| Crystal | Space group | Theory | Remark | Result |
|---|---|---|---|---|
| IrGa on top of InAlAs$_{2}$(001) | - | ML-r2SCAN meta-GGA | - | interface energy 0.69 J/m² |
| KRuY | I4/mmm, no. 139 | ML-r2SCAN meta-GGA | - | elastic shear modulus 9.6 GPa |
| Ge$_{16}$HF$_{31}$ | P1, no. 1 | ML-r2SCAN meta-GGA | without LO-TO splitting | highest-frequency Γ mode without LO–TO splitting 1035 cm^-1 |
| Sc$_{6}$Zn$_{7}$ | R$\bar{3}$m, no. 166 | ML-r2SCAN meta-GGA | - | elastic shear modulus 51 GPa |